Al3Sr3SbSi2O14 [P321, trigonal] by ML-DFT (r2SCAN) => Poisson ratio 0.281
Ti4Nb4GaTc3 [I4/mmm] by ML-DFT (r2SCAN) => Poisson ratio 0.326
Bi3Sc3Mg7N7 [I4/mmm, tetragonal] by ML-DFT (r2SCAN) => Poisson ratio 0.263
Zn2ScZr [Pmmn, orthorhombic] by ML-DFT (r2SCAN) => Poisson ratio 0.298
AgZr4O8 [I4/m] by ML-DFT (r2SCAN) => Poisson ratio 0.384
Ra2CdCr2O6 [I4/mmm] by ML-r²SCAN+U => Poisson ratio 0.285
Mg4MoSc3 [R-3m, rhombohedral] by ML-DFT (r2SCAN) => Poisson ratio 0.278
Sr2PdPtZn [Imm2] by ML-DFT (r2SCAN) => Poisson ratio 0.308
C11F18SrO10 [P2/c, monoclinic] by ML-r²SCAN+rVV10 => Poisson ratio 0.299
In4NiH8PtF8 [C2/m, monoclinic] by ML-DFT (r2SCAN) => Poisson ratio 0.312
Cu2Na3SbS6 [Pbam, orthorhombic] by ML-DFT (r2SCAN) => Poisson ratio 0.308
Ba2NiTe4 [P21/m] by ML-r²SCAN+rVV10 => Poisson ratio 0.296
OsHfWO6 [P42nm, tetragonal] by ML-r²SCAN+U => Poisson ratio 0.335
ZnAg2GeSe4 [I-42m, tetragonal] by ML-r²SCAN+rVV10 => Poisson ratio 0.370
Ni2VO6 [P42/mnm] by ML-r²SCAN+U => Poisson ratio 0.306
AlCuPdMn [F-43m, cubic] by ML-DFT (r2SCAN) => Poisson ratio 0.360
HFe3P3O12 [C2/c, monoclinic] by ML-r²SCAN+U => Poisson ratio 0.292
Ca3SiF2 [Cmcm, orthorhombic] by ML-DFT (r2SCAN) => Poisson ratio 0.244
C12H26Cl4N2Te2Pt [R3m] by ML-r²SCAN+rVV10 => Poisson ratio 0.307
Li4CoSi2S7 [C2] by ML-DFT (r2SCAN) => Poisson ratio 0.286
FeKTe2 [P21, monoclinic] by ML-r²SCAN+rVV10 => Poisson ratio 0.310
W7ReNb2Ta8 [P63/m, hexagonal] by ML-DFT (r2SCAN) => Poisson ratio 0.348
Sr2Zr4Ge3BiAs2 [P63/mmc] by ML-DFT (r2SCAN) => Poisson ratio 0.237
Hf3Ag4Sn4Sb9Au12 [Pm-3m, cubic] by ML-DFT (r2SCAN) => Poisson ratio 0.387
Re2O2Se [I4/mmm, tetragonal] by ML-DFT (r2SCAN) => Poisson ratio 0.283
Pd4NiV5 [P4/mmm, tetragonal] by ML-DFT (r2SCAN) => Poisson ratio 0.298
C5H9EuN2O8 [C2221] by ML-r²SCAN+rVV10 => Poisson ratio 0.349
Pt4Zn4Ga3 [Immm] by ML-DFT (r2SCAN) => Poisson ratio 0.385
Zr2InAl [R3m] by ML-DFT (r2SCAN) => Poisson ratio 0.267
NiVY6Ca3Se13 [Cmcm, orthorhombic] by ML-r²SCAN+rVV10 => Poisson ratio 0.274
Sn8SeS3 [R-3m, rhombohedral] by ML-r²SCAN+rVV10 => Poisson ratio 0.300
Pr3PbO7 [Amm2] by ML-DFT (r2SCAN) => Poisson ratio 0.307